Rough figures, taken from calculations and perturbed at random.

Question: For migration of the N_O–Va_O pair in hafnium silicate (HfSiO₄) (I4₁/amd, zircon-type, +1 charge state) (remark: In r2SCAN a form with the empty site further from the guest, or the host further rearranged, lies up to 0.4 eV below the lowest compact form), what is the highest saddle-point energy for solute jumps in approximate DFT-HSE06? Answer: about 2.3 eV.
In this work, the metastable (6+/5+) transition level below the conduction band for the C–Ta complex (C_O–Ta_Zr) in m-zirconia at the approximate DFT-HSE06 level is 3.78 eV.
In approximate r2SCAN+rVV10, the work of interfacial separation associated with tetragonal ZnGa₂Te₄ (100) grown on cubic NbRuSb (100) is 0.88 J m-2.
Q: What is the approximate DFT-HSE06 highest saddle-point energy for solute jumps for migration of the Cl_O–Va_O pair in lanthanum oxide (La₂O₃) (P3̄m1, hexagonal, +1 charge state) (remark: If the spin changes on the way, to 2 unpaired electrons, the barrier in r2SCAN could be as low as 2.40 eV; If the spin changes on the way, to 2 unpaired electrons, the barrier in HSE06 could be as low as 2.57 eV)? A: 2.23 eV.
The approximate r2SCAN+rVV10 with HSE06 band edges result for the valence band offset (BaBiO₃ relative to B₆As) of monoclinic BaBiO₃ (111) on top of rhombohedral B₆As (101̄1) is 0.6 eV.
For S on O's site next to interstitial O in monoclinic HfO2 (P21/c) (remark: S_O–O_i(+4) has rearranged away from the named sites; S_O–O_i(+2) has rearranged away from the named sites), the (4+/2+) transition level above the valence band expected from approximate DFT-HSE06 is 0.97 eV.
Method: approximate DFT-r2SCAN; property: interface segregation energy with respect to a bulk-like site in In₀.₅Al₀.₅As; structure: Sc_Al, Sc_Ga or Sc_In at the In₀.₅Al₀.₅As/In₀.₅Ga₀.₅As(001) interface (sheet concentration of 1.44×10¹⁴ atoms/cm²); value: 0.02 eV.
Approximate DFT-r2SCAN puts the dopant segregation energy (interface minus Si bulk) for Si₀.₅Ge₀.₅ on (110) Si with C substitution for either Ge or Si at the interface (sheet concentration of 1.19×10¹⁴ atoms/cm²) (remark: the alloy is an ordered stand-in) at -0.1 eV.
Applied to a calcium divacancy (Va_Ca–Va_Ca) in cubic calcium fluoride (remark: the host may rearrange around v_Ca–v_Ca(0); the host may rearrange around v_Ca(0)), approximate DFT-HSE06 gives the E_b (neutral defects, energy cost of separating the pair) as about 1.60 eV.
Method: approximate DFT-r2SCAN; property: E_b ((C_O-Si_Ga) (q = +5) from C_O (q = +4) + Si_Ga (q = +1), energy cost of separating the pair); structure: the C–Si complex (C_O–Si_Ga) in β-gallium oxide (remark: C_O–Si_Ga(+5) may not be converged); value: about -1.45 eV.
The approximate DFT-HSE06 data give the solute energy within Al₀.₂₅Ga₀.₇₅N referenced to that within GaN for the Al₀.₂₅Ga₀.₇₅N/GaN(0001) heterojunction with an interfacial F interstitial (sheet concentration of 2.85×10¹⁴ atoms/cm²) as -0.16 eV.
Within the approximate DFT-HSE06 approximation, the E_b (neutral defects, energy cost of separating the pair) for Al on Zr's site next to Sr on Hf's site in HfZrO4 (Pc, an ordered alloy) (remark: the host may rearrange around Al_Zr–Sr_Hf(0)) takes the value 1.6 eV.
Estimated E_form(vacancy) for vacancy-mediated vanadium diffusion on the Pt sublattice in platinum (Pt) (Fm3̄m, fcc) (remark: In r2SCAN the guest polarises the host, so that the supercell has 14 Bohr magnetons at the lowest form, and 4 at the saddle) (approximate DFT-r2SCAN): about 0.7 eV.
